Estimated by a model fitted to DFT

cubic CoSi(100) on cubic Ir$_3$Ge$_7$(100)
functional: ML-estimated r²SCAN+rVV10
work of separation: 2.55 J/m^2

trigonal Ti$_2$O(0001) on cubic TiN(100)
functional: ML-estimated r²SCAN+rVV10
work of separation: 3.13 J/m^2

body-centered tetragonal In(001) on orthorhombic NbB(111)
functional: ML-estimated r²SCAN+rVV10
work of separation: 2.44 J/m^2

fcc Pt(110) on perovskite NdScO$_3$(001)
functional: ML-estimated r²SCAN+rVV10
remark: this method failed a lab check: work of separation
work of separation: 2.27 J/m^2

cubic Ir$_3$Ge$_7$(110) on cubic CsAu(110)
functional: ML-estimated r²SCAN+rVV10
remark: this method failed a lab check: work of separation
work of separation: 1.19 J/m^2

cubic LaSn$_3$(100) on orthorhombic Hf$_3$AlN(010)
functional: ML-estimated r²SCAN+rVV10
work of separation: 3.36 J/m^2

tetragonal NbP(001) on α-Po(100)
functional: ML-estimated r²SCAN+rVV10
work of separation: 2.77 J/m^2

cubic SrMg(110) on CaFe2O4-type SrY$_2$O$_4$(100)
functional: ML-estimated r²SCAN+rVV10
remark: this method failed a lab check: work of separation
work of separation: 1.05 J/m^2